formula  space group  system  method  remark  result
melt-quenched amorphous MgO-SiO2-Y2O3 (molar ratio 54.9:41.5:3.6)  -  -  ML-r²SCAN  a learned potential made the glass  estimated band gap including tail states 4.28 eV
MgMo2O2(VO4)2  P1  -  ML-r2SCAN+U  without LO-TO splitting  maximum zone-center phonon frequency (no LO-TO splitting) 872 cm-1
β-Al0.25In0.25Ga1.5O3–β-AlGaO3 heterointerface on β-Al0.5Ga1.5O3(001)  -  -  an ML model of a dielectric-dependent hybrid + SOC  this method failed a lab check  electron barrier from β-Al0.25In0.25Ga1.5O3 into β-AlGaO3 0.96 eV
RbSbS2  P-1, No. 2  Li at an interstitial site, in the growth that favours it most  ML-r2SCAN+rVV10 with HSE06 band edges  further charges may be stable  defect formation energy at mid-gap 0.73 eV
Ti  P63/mmc, No. 194  Au in dilute solid solution  ML-r²SCAN  -  solution energy relative to the elemental solute -0.86 eV
MoO3  P-1  Ti on Mo's site, in the growth that favours it most  ML-r2SCAN with HSE06 band edges  further charges may be stable  defect formation energy at mid-gap 2.96 eV
monolayer ZrS3 on Mg(0001)  -  -  ML-r2SCAN+rVV10  -  unrelaxed interfacial cleavage energy 2.63 J m-2
ReRh on amorphous ZrO2  -  -  ML-r²SCAN  a learned potential made the glass; this method failed a lab check  EWF 4.50 eV
a-Si0.44Mg0.39Y0.17O1.266N0.173  -  -  an ML model of a learned potential  -  density (d) 3.25 g/cm³
Au(111) on Al-terminated 211 MAX-type Ti2AlN(0001)  -  -  ML-r2SCAN+rVV10  this method failed a lab check  W_sep 3.09 J m-2
Ca10O(PO4)6  P-6  -  ML-HSE06  -  clamped-ion dielectric permittivity ε(∞) 2.68
Al2Zn2In2Te7S  I-4, No. 82  -  ML-r²SCAN  -  ε∞ (r2SCAN) 7.69
melt-quenched amorphous MgO-TiO2-B2O3 (molar ratio 66.3:26.7:7)  -  -  ML-r²SCAN  a learned potential made the glass  static k value 13.0
SnGeS3  P21/c  interstitial H, in the growth that favours it most  ML-r2SCAN+rVV10 with HSE06 band edges  further charges may be stable  defect formation energy at mid-gap 1.22 eV
MnFe15P64  C2, No. 5  -  ML-r²SCAN  -  bulk modulus B 147 GPa
K6TaTl3TeSe6  P2  F on Se's site  ML-DD-RSH-CAM  further charges may be stable  donor level (+/0) above Ev 2.39 eV